{"compound": "orthorhombic Sr2Si(001)/trigonal ZrSe2(0001) heterojunction", "method": "ML-r2SCAN+rVV10 with HSE06 band edges", "band offset VBM(film) − VBM(substrate) [eV]": 0.50}
{"compound": "orthorhombic Ag2GeO3(001)/SiO2(001) [P4_12_12] heterojunction", "method": "ML-r2SCAN+rVV10 with HSE06 band edges", "band offset VBM(film) − VBM(substrate) [eV]": 2.70}
{"compound": "I41/amd GdVO4(100) on P-3m1 HfS2(0001)", "method": "ML-r2SCAN+rVV10 with HSE06 band edges", "remark": "4f levels left out", "band offset VBM(film) − VBM(substrate) [eV]": -1.64}
{"compound": "trigonal La2O2S(0001)/rhombohedral Al2O3(0001) heterojunction", "method": "ML-r2SCAN+rVV10 with HSE06 band edges", "band offset VBM(film) − VBM(substrate) [eV]": 1.26}
{"compound": "cubic GeTe(100)/rhombohedral ZnSnF6(01-12) heterojunction", "method": "ML-r2SCAN+rVV10 with HSE06 band edges", "band offset VBM(film) − VBM(substrate) [eV]": 6.40}
{"compound": "cubic ZnGa2O4(100)/orthorhombic Ag2GeS3(100) heterojunction", "method": "ML-r2SCAN+rVV10 with HSE06 band edges", "band offset VBM(film) − VBM(substrate) [eV]": -2.62}
{"compound": "P4mm PbTiO3(100) on Cmc21 Sr2Nb2O7(010)", "method": "ML-r2SCAN+rVV10 with HSE06 band edges", "band offset VBM(film) − VBM(substrate) [eV]": 2.05}
{"compound": "M'-GdTaO4(001)/rhombohedral Al4C3(0001) heterojunction", "method": "ML-r2SCAN+rVV10 with HSE06 band edges", "remark": "4f levels left out", "band offset VBM(film) − VBM(substrate) [eV]": -3.74}